Approximate values from a learned model for real and hypothetical materials:

Mn substituting for Cu in CuAlGeS4 (I-4) was studied in ML-hybrid DFT (HSE06) (remark: further charges may be stable), where its acceptor ionization energy (−1/0) equals 2.83 eV.
Pm-3m HoRh(110) on P3221 SiO2(01-11) was studied in ML-r²SCAN+rVV10 with HSE06 band edges (remark: this method failed a lab check; 4f levels left out), where its barrier height ΦBn equals 2.64 eV.
Within ML-r²SCAN+U, FeScSbO6 (C2/m) (remark: without LO-TO splitting) is found to have a highest optical phonon frequency at Γ of 735 1/cm.
YAgS2O8 (C2/m) was studied in ML-DFT (r2SCAN), where its effective mass of electrons equals 0.70 m0.
Within an ML model of a dielectric-dependent hybrid + spin-orbit coupling, the interface of PbTiO3 with Na0.5Ag0.5TaO3 on Sr0.5Ca0.5Zr0.25Ti0.75O3(001) (remark: this method failed a lab check) is found to have a valence band offset Ev(PbTiO3) − Ev(Na0.5Ag0.5TaO3) of 0.70 eV.
the ZrNi–GaAs(001) interface was studied in ML-DFT (r2SCAN), where its energy per unit interface area equals -0.11 J m-2.
A H interstitial defect in BaSm2PtO5 (P4/mbm) (in the growth that favours it most) was studied in ML-r²SCAN with HSE06 band edges (remark: further charges may be stable), where its energy of defect formation with the Fermi level at the gap centre equals 1.57 eV.
The (1 1 0) surface plane of TaTi5NbAl (Fm-3m) was studied in ML-DFT (r2SCAN), where its E_vac − EF equals 4.15 eV.
The (1 1 1) surface plane of NiFeSb (F-43m) was studied in an ML model of the study of adsorption in HSE06 (starting from r²SCAN's structures), where its E_ads of NH3 (HSE06) equals -0.86 eV.
Within ML-DFT (r2SCAN), Y2ScMnIn2Pd18 (R3m) is found to have an estimated energy gap of 0.00 eV.
Ba9Ge8Ta2O30 (R3) was studied in ML-DFT (r2SCAN), where its bulk modulus equals 73 GPa.
Within ML-DFT (r2SCAN), the Ge_Zn + Zn_Ge antisite pair in MgZnGe (P63mc) (charge: 0) is found to have an energy cost of swapping two nearby atoms of 0.83 eV.
Within ML-r²SCAN+rVV10, melt-quenched amorphous HfYOxNy (Hf:Y = 94:6, O:N = 64:36) (remark: a learned potential made the glass) is found to have a formation energy of -2.99 eV atom⁻¹.
Within ML-hybrid DFT (HSE06), the (2 2 1) surface plane of KI (Pm-3m) (from the bulk band edges) is found to have an ionization potential (IP) of 5.77 eV.
Within ML-r²SCAN+rVV10, monolayer α-In2Se3 (tetrahedral In down) on Sb(01-12) is found to have an energy per unit area to separate the interface into unrelaxed slabs of 0.28 J m-2.
C8H8N4O (P-1) was studied in ML-r²SCAN+rVV10, where its effective mass of electrons equals 5.5 m0.
The (10-11) surface plane of Ca2CuGe3 (P6/mmm) was studied in ML-DFT (r2SCAN), where its surface energy σ equals 0.94 J m-2.
Within ML-hybrid DFT (HSE06), MnZr4(PO4)6 (R-3) is found to have a high-frequency dielectric constant of 2.82.
The (1 1 1) surface plane of SrLa2YCo (P4/mmm) was studied in ML-DFT (r2SCAN), where its E_vac − EF equals 2.73 eV.
Within ML-r²SCAN+rVV10 with HSE06 band edges, P42/mnm RuO2(100) on P-3m1 Ce2N2Se(01-11) (remark: this method failed a lab check) is found to have a barrier height ΦBn of 0.97 eV.
Fm-3m LiF(100) on I4/mmm Bi2O2Se(112), fit 2 was studied in ML-r²SCAN+rVV10 with HSE06 band edges, where its valence band offset Ev(LiF) − Ev(Bi2O2Se) equals -4.47 eV.
Within ML-DFT (r2SCAN), Sr4Hf7Si3Ge4 (P1) is found to have an E_f of -0.63 eV atom⁻¹.
melt-quenched amorphous Ge0.87As0.13 was studied in ML-r²SCAN+rVV10 (remark: a learned potential made the glass), where its formation energy equals 0.17 eV atom⁻¹.
Fr2K15Rb3O10 (P-1) was studied in ML-DFT (r2SCAN), where its static εr equals 11.3.
Within ML-r²SCAN with HSE06 band edges, an O self-interstitial in Zn2GeO4 (Cmmm) (in the growth that favours it most) (remark: further charges may be stable) is found to have an energy of defect formation with the Fermi level at the gap centre of 3.06 eV.
Hf2Zr2Sb2S3O3 (P-62m) was studied in ML-DFT (r2SCAN), where its estimated energy gap equals 0.00 eV.
I4/mmm KrF2(101) on Pnma GdAlO3(110) was studied in ML-r²SCAN+rVV10 with HSE06 band edges (remark: 4f levels left out), where its valence band offset Ev(KrF2) − Ev(GdAlO3) equals -1.13 eV.
Within ML-r²SCAN+rVV10, a bilayer of CsHg5Cl11 (remark: this method failed a lab check) is found to have a reversible work of separation per unit interface area of 0.375 J m-2.
Within ML-DFT (PBEsol), the (3 1 1) surface plane of ZrW2 (Fd-3m) is found to have a surface energy σ of 3.27 J m-2.
Within ML-DFT (PBEsol), CePrTl2Zn2 (P4/mmm) is found to have an electron-phonon resistivity at 300 K of 51 micro-ohm cm.
Cu3Au(111) on YAlO3(001) (orthorhombic perovskite structure) was studied in ML-r²SCAN+rVV10 (remark: this method failed a lab check), where its interfacial cleavage energy equals 1.16 J m-2.
TbErAg2Se4 (Cmm2) was studied in ML-hybrid DFT (HSE06) (remark: 4f levels left out), where its estimated energy gap equals 1.81 eV.